Estimated by a model fitted to DFT

Compound	Symmetry	Case	Theory	Migration barrier [eV]
fluorite-type calcium fluoride	-	vacancy-assisted diffusion of substitutional As on F sites, q=-1	ML-estimated HSE	2.05
zinc-blende aluminum arsenide	-	P_i migration, q=-1	surrogate HSE	0.97
diamond-cubic carbon	-	vacancy-assisted diffusion of substitutional Hf on C sites, q=+1	surrogate HSE	9.81
hexagonal lanthana	-	vacancy-assisted diffusion of substitutional Br on O sites, q=+3	ML-estimated HSE	1.68
WS2	P63/mmc	Cl migration by the interstitial mechanism, bulk 2H, charge -1	ML-predicted r²SCAN	1.02
bulk 2H-molybdenum disulphide	-	H_i migration, q=-1	surrogate r²SCAN	0.53
Si	Fd-3m	Cr migration by the interstitial mechanism, diamond-cubic, charge +2	ML-estimated r²SCAN	0.9
monoclinic zirconium dioxide	-	Co_i migration, q=+1	ML-r²SCAN	2.93
polar orthorhombic hafnia	-	N_i migration, q=+1	surrogate HSE	1.37
hexagonal boron nitride	-	vacancy-assisted diffusion of substitutional Se on N sites, q=0	ML-predicted r²SCAN	5.83
BAs	F-43m	Zr migration by the vacancy mechanism, zinc-blende, on B's site, paired with a vacancy of B, charge -2	ML-estimated r²SCAN	3.65
WC-type tantalum mononitride	-	vacancy-assisted diffusion of substitutional Hf on N sites	ML-predicted r²SCAN	4.9